interface of AlAsSb (Sb fraction 0.875) with InAlAs (In fraction 0.875), (001) orientation, at the in-plane lattice constant of ZnTe by ML-HSE06 + spin-orbit coupling (remark: this method failed a lab check) -> conduction band discontinuity ΔE_c (positive if higher in In0.875Al0.125As) -1.19 eV
a-SiO2/(Ta,C)O_x/a-HfO2 (Ta:C = 75:25 in the interlayer) by ML-r²SCAN (remark: a learned potential made the glass; this method failed a lab check; the HfO2 is largely crystalline) -> V_th shift -0.316 V